Machine-learning estimates, not calculations

With ML-estimated r²SCAN+rVV10, we obtain for P4/mmm Sr2Nb5O9(001) on P21/c MoO2(010) a work of separation of 2.1 J/m².
Calculations on Cmcm Fe3Al2Si4(010) on F-43m BeTe(110) with ML-estimated r²SCAN+rVV10 (remark: this method failed a lab check: work of separation) yield a work of separation of 1.2 J/m².
With ML-estimated r²SCAN+rVV10, we obtain for I-43d Y2C3(110) on P213 PdGa(100) a work of separation of 2.3 J/m².
Calculations on a scandium monosilicide (001) (Cmcm)/zirconium(10-11) (P6_3/mmc) stack with ML-estimated r²SCAN+rVV10 yield a work of separation of 2.8 J/m².